Estimates for ideal, clean interfaces

According to ML-predicted r2SCAN+rVV10, Pnma MoGe2(001) on Fm-3m TaN(100) has a work of separation of 2.73 J/m².